Approximate values from a learned model for possibly hypothetical materials (not first-principles results).

[ML-DFT-HSE06] N2SrTi(100) surface in Pmmn, orthorhombic, from the bulk band edges: E_vac − E_VBM = 3.9 eV
[ML-DFT-HSE06] NaYZrS4 in P2/m, (100) surface, from the bulk band edges: E_vac − E_VBM = 5.3 eV